| Crystal | Space group | Case | Theory | Remark | Result |
|---|---|---|---|---|---|
| Rh2N3 | No. 60 | - | ML-r2SCAN+rVV10 | - | shear modulus 152 GPa |
| Ba2IClF2 | No. 99 | - | ML-r2SCAN+rVV10 | - | mean electron mass 0.57 electron masses |
| AgSc2PSe2 | I-4m2 | (100) surface, from the bulk band edges | ML-r2SCAN+rVV10 | - | ionization potential 4.91 eV |
| Tl3HoSi2O7 | No. 193 | - | ML-r2SCAN | - | hole mass 1.40 m_e |
| BaDyAuTeS2 | No. 63 | Y_Dy center | ML-HSE06 | further charges may be stable; 4f levels left out | transition level above valence band (+1/0) 0.01 eV |
| Sc3Cu4Ge4 | No. 71 | - | ML-r2SCAN | - | bulk modulus 119 GPa |
| 1L-arsenene supported on Ir (100) | - | - | ML-r2SCAN+rVV10 | - | unrelaxed work of separation 2.55 J/m² |
| CsLi2BS3 | No. 8 | - | ML-HSE06 | - | estimated band gap 3.99 eV |